Li4Ag2I3BrCl2 (space group P3m1) by ML-r²SCAN -> predicted direct gap Eg^dir 2.75 eV